Calculated results with some random noise added

We ran approximate HSE06 on the C_O-Sr_Hf pair in polar orthorhombic HfO2 (remark: C_O–Sr_Hf(+4) has rearranged away from the named sites; C_O–Sr_Hf(+4) may not be converged; the host may rearrange around C_O(+6); C_O(+6) may not be converged) and found that its energy gain upon C_O(+6) + Sr_Hf(-2) → C_O–Sr_Hf(+4) is 2.55 eV.
We ran approximate HSE06 on a scandium atom occupying a gallium site paired with a gallium vacancy in wurtzite GaN (remark: Sc_Ga–v_Ga can rearrange into a lower defect) and found that its pair binding energy at total charge -2 is 0.07 eV.
We ran approximate HSE06 on the C_O-La_Al complex in α-Al2O3 [R-3c] (remark: C_O–La_Al(+4) may not be converged; the host may rearrange around C_O–La_Al(+2); the host may rearrange around C_O–La_Al(+4)) and found that its transition level above valence band (+4/+2) is 2.1 eV.
We ran approximate HSE06 on the Si_Sc-V_Sc complex in cubic Sc2O3 (remark: the host may rearrange around Si_Sc–v_Sc(+2); the host may rearrange around v_Sc(+1)) and found that its binding energy of the complex formed via Si_Sc(+1) + v_Sc(+1) → Si_Sc–v_Sc(+2) is 0.81 eV.
When F on O's site next to N on O's site in bixbyite Y2O3 is calculated with approximate HSE06 (remark: F_O–N_O(+5) may not be converged), the binding energy (positive if they attract) (Fermi level at the host's own trapped hole's level) is -1.19 eV.
When the Ga monovacancy and Si occupying one Sb site on neighbouring sites in cubic GaSb is calculated with approximate HSE06 (remark: Si_Sb–v_Ga can rearrange into a lower defect), the fixed-charge binding energy for Si_Sb(-1) + v_Ga(-1) + h⁺ → Si_Sb–v_Ga(-1) is 0.13 eV.
When the C_O-V_O pair in monoclinic ZrO2 is calculated with approximate HSE06, the binding energy (positive if they attract) (C_O(-2) + v_O(0) → C_O–v_O(-2)) is -0.05 eV.
When a complex of the O-on-C substitution and the B_C substitutional defect at nearest-neighbour separation in diamond is calculated with approximate HSE06, the complex binding energy for total charge 0 is 3.21 eV.
When interstitial Ag diffusion in MgO [Fm-3m] (rock-salt, charge +1) is calculated with approximate r2SCAN, the rate-limiting migration barrier (in all three dimensions) is 0.57 eV.
When a single As atom replacing Si next to a single F atom replacing C in 4H-SiC is calculated with approximate HSE06, the +1/0 level, VBM-referenced is 2.09 eV.
When Ca_int(+2) in Si [Fd-3m] (diamond-cubic) is calculated with approximate r2SCAN, the migration enthalpy (in all three dimensions) is 1.75 eV.
When La on Zr's site next to interstitial H in zircon, ZrSiO4 is calculated with approximate HSE06, the pair binding energy (La_Zr(-1) + H_i(-1) → La_Zr–H_i(-2)) is -0.29 eV.